Predictions of a model fitted to DFT for possibly hypothetical materials (not first-principles results):

crystal  symmetry  method  result
Ge₃SeTbTe₂  #191  ML-DFT-r2SCAN  density of states at the Fermi energy including spin-orbit interaction 0.305 per eV per atom
Fe₂MoO₁₄Os₂Zn₄  #14  ML-r2SCAN+U  saturation magnetic polarisation Js 0.004 T
Cl₆InSc  #5  ML-r2SCAN+rVV10  predicted minimum direct band gap 3.91 eV
BrCaHO  #186  ML-r2SCAN shifted to the HSE06 gap  lowest photon energy with direct absorption coefficient α_dir ≥ 10 μm⁻¹ 6.78 eV
LiFeTi2O6  R3  ML-r2SCAN+U  energy advantage of parallel spin alignment over the best alternative arrangement -4 meV per magnetic atom
BiCCaFO₄  #12  ML-r2SCAN shifted to the HSE06 gap  reciprocal dispersive power 32.7
PbMn(SO3)2  Pna21  ML-r2SCAN+U  conduction-band density-of-states effective mass 2.8 mₑ
Pt(111)/Co2Si-type Ni₂Si(210) interface  -  ML-r2SCAN+rVV10  metal–substrate distance 1.75 Å